Sr2MgSnS5 (space group Cmc21, #36) by ML-r²SCAN => electronic permittivity 5.50
film of orthorhombic MoO3(100) on trigonal CaMg2N2(10-11) by ML-r²SCAN+rVV10 (remark: this method failed a lab check) => work of separation 1.11 J/m²
NiSi(210) covered by V(110) by ML-r²SCAN+rVV10 (remark: this method failed a lab check) => work of separation 4.28 J/m²
Cs2Te2 (space group P63/mmc) by ML-r²SCAN+rVV10 => bulk modulus 12.6 GPa
InAlAs (In content 56.25%)/Zn0.25Cd0.3125Mg0.4375S0.75Se0.25 interface, pseudomorphic on GaSb(110) by ML-HSE06 with spin–orbit coupling (remark: this method failed a lab check) => hole barrier from the first layer into the second 1.23 eV
Ti2Al (space group I4/mcm, #140), (105) surface plane by ML-r²SCAN => adsorption energy of O by r2SCAN -3.30 eV
Zr6NiCr2 (space group P-62m, #189) by ML-r²SCAN+rVV10 => bulk modulus 102 GPa
monoclinic double perovskite La2MgHfO6 by ML-r²SCAN+U => bulk modulus 153 GPa
In0.25Ga0.75As0.6875Sb0.3125/In0.125Al0.875As0.375Sb0.625 interface, pseudomorphic on InP(001) by ML-HSE06 with spin–orbit coupling (remark: this method failed a lab check) => electron barrier from the first layer into the second 0.68 eV
Be2SiGeP4 (space group P1, #1) by ML-HSE06 with spin-orbit coupling => estimated band gap 1.51 eV
a-SiO2/a-HfO2 (oxide layer: 50% P + 50% Eu) by ML-r²SCAN (remark: a learned potential made the glass; this method failed a lab check; the HfO2 is largely crystalline) => threshold shift -0.405 V
BaMg(SeO4)2 (space group P21/m, #11) by ML-r²SCAN => energy of formation -1.68 eV/atom